Output of a DFT surrogate for possibly hypothetical materials (not first-principles results)

formula	space group	method	formation energy per atom [eV per atom]
La₄Y₂Bi₃C₆	C2/c, No. 15	ML-DFT (r2SCAN)	-0.66
Au₂Pd₆Te	P6̄2m, No. 189	ML-DFT (r2SCAN)	-0.12